Within ML-r²SCAN, a-Ga0.75Al0.25Ox (remark: a learned potential made the glass) is found to have a static dielectric constant of 10.6.
a-Si0.36Zr0.34Hf0.25Y0.05O1.98 was studied in ML-r²SCAN (remark: a learned potential made the glass), where its static dielectric constant equals 13.0.
amorphous silicon boron oxynitride (Si0.67B0.33O0.565N0.847) was studied in ML-r²SCAN (remark: a learned potential made the glass), where its static dielectric constant equals 5.89.
amorphous Hf66Sn17Y12Al5 oxide was studied in ML-r²SCAN (remark: a learned potential made the glass), where its static dielectric constant equals 17.7.
amorphous Ti54Ta32Bi14 oxide was studied in ML-r²SCAN (remark: a learned potential made the glass), where its static dielectric constant equals 26.8.
a-Te0.52La0.28W0.12Hf0.08O1.98 was studied in ML-r²SCAN (remark: a learned potential made the glass), where its static dielectric constant equals 17.7.
a-Ta0.51Zr0.19Ti0.18Y0.12O2.19 was studied in ML-r²SCAN (remark: a learned potential made the glass), where its static dielectric constant equals 21.2.
amorphous Ti55Sr18Zr18La9 oxide was studied in ML-r²SCAN (remark: a learned potential made the glass), where its static dielectric constant equals 22.9.